All results below come from a machine-learned surrogate that estimates what the named method would give; none is a calculation or measurement. Some random noise has been added.

The ML-estimated r2SCAN functional places the work of separation for Re(0001) bonded to ZnO(10-10) (wurtzite structure) with 13.9 atoms/nm² of O in between (remark: not checked against measurements) at 0.39 J/m2.
The value we adopt for the ML-estimated r2SCAN+rVV10 interfacial work of separation of a film of Ru(0001) on B-ended VB2(0001) (aluminium diboride structure) with an amount of Cl equivalent to 0.56 ML at the interface (remark: this method has passed no lab check, and failed one on pairs that react) is 0.6 J/m².
Method: ML-estimated r2SCAN+rVV10; property: impurity-modified work of separation; structure: TiSi(001) (FeB structure) covered first with 6.4 atoms/nm² of F and then with Au(111) (remark: this method has passed no lab check, and failed one on pairs that react); value: about 1.1 J/m².
For the Cu(111)/Zr-ended aluminium diboride-type ZrB2(0001) interface after the addition of a sheet density of 3.3e14 N atoms per cm² (remark: not checked against measurements), the ML-estimated r2SCAN relaxed work of separation (cost per unit area of detaching the film, with the impurity on the more favourable face) is 2.61 J/m².
In the case of the interface between Al3Sc(111) and TiSi(001) (FeB structure) containing 9.2 B atoms per square nanometre (remark: this method has passed no lab check, and failed one on pairs that react), the relaxed separation work (lower of the values for leaving the impurity on the film or on the substrate) from ML-estimated r2SCAN+rVV10 is 2.53 J/m2.
The relaxed separation work obtained with ML-estimated r2SCAN for Cr(110) on lithium niobate-type LiTaO3(10-10) with 8.5 atoms/nm² of S trapped beneath the film (remark: not checked against measurements) is 0.01 J/m2.
